Calculated results with some random noise added

beta-Si3N4, O_N-O_N complex | approximate HSE06 (remark: the host may rearrange around O_N(0)) | charge-neutral pair binding energy: 0.89 eV
wurtzite GaN, complex of B on the Ga sublattice and a single Mg atom replacing Ga at nearest-neighbour separation | approximate HSE06 | 0/-1 transition level relative to the CBM (downward): 2.51 eV
Al2O3 in C2/m, vacancy-mediated F_O (V_O partner) in the +1 charge state, θ-phase | approximate r2SCAN (remark: At the highest saddle the closed shell isn't the lowest electronic state) | rate-limiting migration barrier (along [0 1 0]): 3.74 eV
β-Ga2O3 in C2/m, complex of indium on the gallium site and a S_O substitution | approximate HSE06 | binding energy at E_F = mid-gap: 0.21 eV
hexagonal La2O3 in P-3m1, substitutional Hf on the La site and an empty La lattice site on neighbouring sites | approximate HSE06 (remark: Hf_La–v_La(-4) may not be converged) | binding energy of the pair in charge state -4: -0.1 eV
rock-salt MgO, substitutional Li on the Mg site and the H_i defect on neighbouring sites | approximate HSE06 | binding energy (positive if they attract) (Li_Mg(-1) + H_i(+1) → Li_Mg–H_i(0)): 1.08 eV
silicon, interstitial C next to interstitial N | approximate HSE06 (remark: at or just beyond a band edge in HSE06) | +1/0 level relative to the VBM: -0.11 eV
β-SiC, complex of a B atom occupying a C site and a vacancy on the Si site | approximate HSE06 (remark: B_C–v_Si(0) can rearrange into a lower defect; B_C–v_Si(-1) can rearrange into a lower defect) | ε(0/-1) referenced to the valence band edge: 1.32 eV
HfO2 in Pca21, La on the Hf site paired with a Hf vacancy in charge state -5, polar orthorhombic | approximate HSE06 (remark: The r2SCAN search in 96 sites also met a path whose top is at only about 2.7 eV) | kinetic barrier to long-range diffusion (within the (0 1 0) plane): 3.54 eV
ZrO2 in P21/c, -5 state of Y(Zr) diffusing via V(Zr), monoclinic | approximate r2SCAN (remark: The guest and the vacancy have formal charges of one sign, so they may repel, and be kept together only by the definition) | migration energy (along [0 0 1]): 2.68 eV
BeO in P63mc, +2 state of interstitially diffusing Ti, wurtzite, unpaired electrons: 2 | approximate r2SCAN | migration barrier (within the (0 0 1) plane): 0.9 eV
cubic GaAs, Si in place of one As atom beside an O atom occupying an As site | approximate HSE06 (remark: the host may rearrange around O_As–Si_As(-2); the host may rearrange around O_As(-1)) | binding energy with the Fermi level at the conduction band's bottom: -0.03 eV
TiO2 in P42/mnm, interstitially diffusing Sb [+5], rutile | approximate r2SCAN (remark: r2SCAN's barrier changed by -0.58 eV from the smaller supercell to the larger, so it may not be converged in the cell's size) | long-range migration barrier (within the (0 0 1) plane): 1.7 eV
zinc-blende InP, indium vacancy | approximate HSE06 (remark: v_In can rearrange into a lower defect) | transition level above valence band (-1/-2): 0.55 eV
hafnon (HfSiO4), Al-on-Si substitution with the N_O substitutional defect as its nearest neighbour | approximate HSE06 (remark: Al_Si–N_O(+4) has rearranged away from the named sites) | thermodynamic +4/+3 level above the valence band: 1.47 eV
bixbyite In2O3, single Mg atom replacing In next to Mo at a site normally held by In | approximate HSE06 (remark: at or just beyond a band edge in HSE06) | +1/0 thermodynamic level (from VBM): 2.34 eV